Properties predicted by machine learning (not first-principles results):

ML-r2SCAN+rVV10 gives Au(111) on C-ended Ti3AlC(001) (antiperovskite structure) (remark: this method failed a lab check) a work of separation of 2.86 J/m².
ML-r2SCAN+rVV10 predicts that Au(001)/quartz-type GeO$_2$(0001) (remark: this method failed a lab check) has a work of separation of 0.42 J/m².
ML-r2SCAN+rVV10 gives Al(001)/CaWO$_4$(001) (remark: this method failed a lab check) a work of separation of 0.57 J/m².
ML-r2SCAN+rVV10 gives Mg(0001) on LaOBr(001) (matlockite structure) (remark: this method failed a lab check) a work of separation of 0.19 J/m².